Estimated by a model fitted to DFT

crystal & functional & remark & work of separation W$_{sep}$ [J/m^2] \\
\hline
GaP(110)/K$_3$Bi(0001) interface & ML-r²SCAN+rVV10 & - & 0.62 \\
Pm-3m Sc3InN(100) on Cmcm YGe3(010) & ML-r²SCAN+rVV10 & - & 2.77 \\
Cu$_2$SnTe$_3$(010)/TmAu(110) interface & ML-r²SCAN+rVV10 & - & 1.55 \\
CaP(10$\bar{1}$0)/MoO$_3$(100) interface & ML-r²SCAN+rVV10 & - & 1.58 \\
Ti$_5$Al$_2$C$_3$(0001)/SiC$_2$N$_4$(111) interface & ML-r²SCAN+rVV10 & this method failed a lab check: work of separation & 2.37 \\
I4/mmm TaNi2(001) on P63/mmc Zn(0001) & ML-r²SCAN+rVV10 & - & 3.18 \\
TaB$_2$(10$\bar{1}$2)/Ti$_3$B$_4$(001) interface & ML-r²SCAN+rVV10 & - & 4.85 \\
HfB$_2$(0001)/Nb$_3$B$_4$(001) interface & ML-r²SCAN+rVV10 & - & 5.08 \\
Mg(0001)/Ho(10$\bar{1}$0) interface & ML-r²SCAN+rVV10 & - & 1.85 \\
CrO$_2$(110)/MgRh$_2$O$_4$(110) interface & ML-r²SCAN+rVV10 & this method failed a lab check: work of separation & 2.45 \\
I4/mcm TiSb2(101) on Fm-3m PbTe(100) & ML-r²SCAN+rVV10 & this method failed a lab check: work of separation & 0.8 \\
ScPtSb(110)/ZrSe$_3$(001) interface & ML-r²SCAN+rVV10 & - & 1 \\
I4/mmm In(001) on Fm-3m PbS(100) & ML-r²SCAN+rVV10 & this method failed a lab check: work of separation & 0.56 \\
Mo(100)/SrAgP(10$\bar{1}$4) interface & ML-r²SCAN+rVV10 & this method failed a lab check: work of separation & 2.46 \\
Pm-3m ScRh3(110) on P63/mmc Re(10-10) & ML-r²SCAN+rVV10 & - & 4.8 \\
fcc Co(110)/AgAlTe$_2$(110) interface & ML-r²SCAN+rVV10 & this method failed a lab check: work of separation & 2.01 \\
AlAs(110)/TiNiSn(110) interface & ML-r²SCAN+rVV10 & - & 2.49 \\
Fm-3m Cu(111) on I4/mmm Ba2ZrO4(001) & ML-r²SCAN+rVV10 & this method failed a lab check: work of separation & 0.87 \\
Lu(10$\bar{1}$0)/YGe$_3$(021) interface & ML-r²SCAN+rVV10 & - & 2.74 \\
Pt$_2$Si(112)/CoF$_2$(100) interface & ML-r²SCAN+rVV10 & this method failed a lab check: work of separation & 0.64 \\
AgMg(110)/anatase-structured TiO$_2$(101) & ML-r²SCAN+rVV10 & this method failed a lab check: a work of adhesion's change between two substrates & 0.98 \\
P(010)/RbCaF$_3$(110) interface & ML-r²SCAN+rVV10 & - & 0.31 \\
YRh$_2$(110)/Pt(111) interface & ML-r²SCAN+rVV10 & - & 4.3 \\
Pm-3m YPd3(100) on P6322 Ni3N(0001) & ML-r²SCAN+rVV10 & - & 3.62 \\
monoclinic Ga$_2$O$_3$(100)/BiOF(001) interface & ML-r²SCAN+rVV10 & - & 0.53 \\
Ta(110) on TiSi2(111) (C49 structure) & ML-r²SCAN+rVV10 & this method has passed no lab check, and failed one on pairs that react & 3.94 \\
Hf$_2$Ge(112)/Pt(111) interface & ML-r²SCAN+rVV10 & - & 5.07 \\
Pnma PtGe(001) on Pm-3m K3OI(100) & ML-r²SCAN+rVV10 & this method failed a lab check: work of separation & 1.63 \\
Ru(0001)/InPO$_4$(001) interface & ML-r²SCAN+rVV10 & this method failed a lab check: work of separation & 1.66 \\
Sr$_2$B$_2$O$_5$(001)/CeO$_2$(110) interface & ML-r²SCAN+rVV10 & - & 1.92 \\
tetragonal YSi$_2$(001)/PdCoO$_2$(01$\bar{1}$5) interface & ML-r²SCAN+rVV10 & - & 3.45 \\
Cu$_3$Au(111)/corundum-structured In$_2$O$_3$(11$\bar{2}$0) & ML-r²SCAN+rVV10 & this method failed a lab check: a work of adhesion's change between two substrates & 1.29 \\